Surrogate-model predictions

At the estimated r2SCAN level, O-site As with an adjacent O vacancy in charge state -1 in SrTiO3 (tetragonal) shows a migration enthalpy of 2.52 eV.